Approximate values from a learned model for materials that may not exist.

Within ML-r²SCAN, the TiCr2/Cd2SeTe(001) contact is found to have an energy per unit interface area of 0.38 J/m². the PdSn4/GaN(10-10) contact was studied in ML-r²SCAN, where its energy per unit interface area equals 1.31 J/m². the TiCo2/β-Ga2O3(100) contact was studied in ML-r²SCAN, where its energy per unit interface area equals -0.87 J/m². Within ML-r²SCAN, the PdGe/H-terminated diamond(111) contact is found to have an energy per unit interface area of 0.10 J/m². MgIr2 on SiGe(110) was studied in ML-r²SCAN, where its energy per unit interface area equals -0.17 J/m². the TaGe2/diamond(110) contact was studied in ML-r²SCAN, where its energy per unit interface area equals 4.01 J/m². Within ML-r²SCAN, HfRh on GaN(10-10) is found to have an energy per unit interface area of -0.08 J/m². Within ML-r²SCAN, the TiB2/Si(111) contact, with segregated Be is found to have an energy per unit interface area of 1.85 J/m².